Neural-network predictions for materials that may not exist (not simulated directly):

| Compound | Symmetry | Functional | Ordinary index n_o at 589 nm (E ⊥ c) |
|---|---|---|---|
| sodium rubidium platinum fluoride (NaRbPtF6) | P-31c, no. 163 | ML-r²SCAN shifted to the HSE06 gap | 1.5 |
| rubidium calcium ruthenium oxide (RbCa3RuO6) | R-3c, no. 167 | ML-r²SCAN shifted to the HSE06 gap | 2.2 |
| BaO3Po | R3c, no. 161 | ML-r²SCAN shifted to the HSE06 gap | 2.4 |
| NaLa3GeS7 | P63 | ML-r²SCAN shifted to the HSE06 gap | 2.6 |
| sodium barium rhodium fluoride (NaBaRhF6) | P312, no. 149 | ML-r²SCAN shifted to the HSE06 gap | 1.5 |
| AgCd2GaS4 | I-42m | ML-r²SCAN shifted to the HSE06 gap | 2.5 |
| Br12Ca7Se | R-3, no. 148 | ML-r²SCAN+rVV10 shifted to the HSE06 gap | 1.8 |
| ClH2IO2Sr2 | P3m1, no. 156 | ML-r²SCAN shifted to the HSE06 gap | 1.8 |
| cesium yttrium bromide (Cs3Y2Br9) | P6_3/mmc, no. 194 | ML-r²SCAN+rVV10 shifted to the HSE06 gap | 1.8 |
| BrClV | P3m1, no. 156 | ML-r²SCAN+U+rVV10 shifted to the HSE06 gap | 2.0 |
| barium copper bismuth phosphide (Ba5Cu2Bi2P2) | P-6m2, no. 187 | ML-r²SCAN+rVV10 shifted to the HSE06 gap | 3.9 |
| barium calcium sulfide (BaCa2S3) | P-3m1, no. 164 | ML-r²SCAN+rVV10 shifted to the HSE06 gap | 2.2 |
| potassium silver vanadium sulfide (KAg2VS4) | I-42m, no. 121 | ML-r²SCAN+rVV10 shifted to the HSE06 gap | 3.4 |
| MnPdF6 | R-3 | ML-r²SCAN shifted to the HSE06 gap | 2.9 |
| Ca8F4NP3 | I-4, no. 82 | ML-r²SCAN+rVV10 shifted to the HSE06 gap | 2.6 |
| Li2AgAsSe4 | I-4 | ML-r²SCAN+rVV10 shifted to the HSE06 gap | 3.1 |